The numbers that follow are not calculations or measurements: all are machine-learned estimates of what the specified method would give. Some random noise has been added.

The surrogate DFT-HSE06 data give the binding energy for neutral defects (positive if bound) for H on Si's site next to In on Ge's site in zinc-blende SiGe (F-43m, an ordered alloy) as about 1.7 eV.
The surrogate DFT-HSE06 prediction for the association energy (neutral defects, positive means attraction) of Hf at an interstitial site paired with Pd at an interstitial site in diamond cubic silicon (Fd-3m) is 1.18 eV.
If you need the total complex binding energy (summed formation energies of the neutral constituents minus that of the neutral cluster) for a cluster of one As and three Sb substituted next to a vacancy in diamond-cubic Ge, surrogate DFT-HSE06 gives 5.84 eV.
The predicted interstitial-to-cluster binding energy for an interstitial Au atom added to the P2V cluster in Si (elemental silicon) (remark: all defects neutral), using surrogate DFT-HSE06, is about 5.5 eV.
In this work, the binding energy of the complex for neutral defects (energy released on pairing) for a pair made of a substitutional O dopant and a substitutional Nb dopant (OSi–NbSi) in silicon (Si) at the surrogate DFT-HSE06 level is about 2.3 eV.
The surrogate DFT-HSE06 prediction for the trap binding energy (last interstitial only, all species neutral, positive if trapped) of the vacancy-centred S4V cluster in Si with an extra Al atom between lattice sites attached is about 1.2 eV.
Using surrogate DFT-HSE06, we find that the complex binding energy for neutral defects (energy released on pairing) for a niobium–niobium defect pair (Nb_i–Nb_Ge) in diamond-cubic germanium is 2.37 eV.
Evaluating the association energy for neutral pair from neutral constituents (> 0 is attractive) for a vacancy of Si next to Y on Ge's site in zinc-blende SiGe (F-43m, an ordered alloy) with surrogate DFT-HSE06 gives about 3.4 eV.
[surrogate DFT-HSE06] The binding energy (positive if they attract) (between neutral defects) for the Se–Ni complex (Se_Si–Ni_Si) in zinc-blende SiGe (alloy in an ordered configuration) is about 1.58 eV.
The association energy (energy cost of separating the pair) for neutral defects that surrogate DFT-HSE06 assigns to an Au–Ni defect pair (Au_i–Ni_Si) in silicon is about 2.47 eV.
Within the surrogate DFT-HSE06 approximation, the E_b for neutral pair from neutral constituents (positive if bound) for a substitutional Ta atom adjacent to a vanadium interstitial defect in Ge (germanium) takes the value 2.0 eV.
Using surrogate DFT-HSE06, we find that the cluster binding energy (isolated neutral vacancy and dopants minus the neutral cluster) for the As2SeV complex in Ge (germanium) is 5.3 eV.
System: a substitutional selenium dopant paired with a substitutional tungsten dopant in diamond-cubic germanium; functional: surrogate DFT-HSE06; binding energy for neutral defects (positive means attraction): about 1.86 eV.
As for the Pd_Ge–Au_i pair in diamond-cubic Ge, the Eb (energy cost of separating the pair) for neutral pair from neutral constituents with surrogate DFT-HSE06 comes out at about 1.03 eV.
